Provenance: each value below was estimated by a machine-learned model emulating the named method, and none was calculated or measured. Some random noise has been added.

For CdTe with the Na-on-Cd substitution sitting right next to the S_i defect (remark: all defects neutral), the pairwise binding energy at the ML-predicted HSE06 level of theory is about 0.6 eV.
Modelling the first-neighbour pair formed by Ba at a site normally held by In and the Zr-on-In substitution in InP (F-43m) with ML-predicted HSE06, one finds that the binding energy (separated minus paired, all defects neutral) is 1.8 eV.
Using ML-predicted HSE06, we find that the neutral-state binding energy for a single As atom replacing O as a nearest neighbour of an extra Cu atom between lattice sites in rutile SnO2 is 1.82 eV.
ML-predicted HSE06 | the nearest-neighbour configuration of the Nb-on-Zn substitution and a single C interstitial in wurtzite ZnO | binding energy (separated minus paired, all defects neutral) | 2.72 eV
The binding energy (neutral pair relative to its separate neutral parts, positive if bound) for litharge-type SnO with the Ti interstitial sitting right next to a vacancy on the O sublattice, according to ML-predicted HSE06, is 0.5 eV.
The ML-predicted HSE06 result for the neutral-state binding energy of TiO2 (I41/amd) containing a single Ti interstitial and In substituting for Ti as nearest neighbours is 3.5 eV.
We report the ML-predicted HSE06 neutral-pair binding energy (positive when the pair is more stable than its separate neutral parts) for Bi at a site normally held by Te directly beside interstitial Al in zinc-blende CdTe as 2.16 eV.
The neutral binding energy (referenced to the two isolated neutral defects, positive if pairing is favoured) that ML-predicted HSE06 assigns to substitutional H on the O site and substitutional vanadium on the Cu site in adjacent positions in the Cu2O lattice is 0.6 eV.
With ML-predicted HSE06, the defect binding energy (pair and separate parts all uncharged, positive means bound) for one Pd atom in an interstitial position with one B atom in an interstitial position as its nearest neighbour in cuprite Cu2O is 2.8 eV.
Q: What is the ML-predicted HSE06 pairing energy (isolated neutral defects minus neutral pair, positive if bound) for an interstitial Mo atom trapped at a single Te vacancy in CdTe (F-43m)? A: 0.5 eV.
We report the ML-predicted HSE06 binding energy (neutral pair relative to its separate neutral parts, positive if bound) for an extra N atom between lattice sites and an extra F atom between lattice sites on neighbouring sites in zinc-blende ZnTe as 1.4 eV.
Using ML-predicted HSE06, we find that the defect-pair binding energy for the nearest-neighbour configuration of a single Br atom replacing O and the Au_i defect in α-Al2O3 (remark: all defects neutral) is about 3.05 eV.
Estimated binding energy (cost of moving the two defects far apart, all species neutral) for HfZrO4 (Pc) containing P at a site normally held by Hf and one Sc atom in place of a host Zr atom as nearest neighbours (ML-predicted HSE06): 4.37 eV.
